formula	symmetry	system	method	remark	result
P₂TeO₇	P-1, #2	Na at an interstitial site (Naᵢ)	an ML model of the study of a defect (r2SCAN, against HSE06's band edges)	further charges may be stable	E_f(defect) at E_F = (E_V + E_C)/2 for the most favorable chemical potentials 1.11 eV
Be2GaSi2N5	Cc	-	ML-r2SCAN	-	bulk modulus B_0 228 GPa
MnSHBr	Pmn2₁, #31	-	ML-r2SCAN and r2SCAN+rVV10	-	static dielectric constant ε_0 8.7
Sb₇MoO₈	Imma, #74	-	ML-r2SCAN+rVV10	-	predicted band-gap energy 0.00 eV